Machine-learning estimates, not calculations

| crystal | symmetry | case | method | migration barrier [eV] |
|---|---|---|---|---|
| zinc blende GaSb | F-43m, no. 216 | interstitial cobalt diffusion, charge state 0 | ML-estimated hybrid DFT (HSE06) | 0.27 |
| θ-Al2O3 | C2/m, no. 12 | interstitial tantalum diffusion, charge state +2 | estimated DFT (r2SCAN) | 1.24 |
| zinc blende ZnTe | F-43m, no. 216 | interstitial iron diffusion, charge state +1 | estimated DFT (r2SCAN) | 0.4 |
| wurtzite BeO | P63mc, no. 186 | interstitial chromium diffusion, charge state 0 | surrogate DFT (r2SCAN) | 0.94 |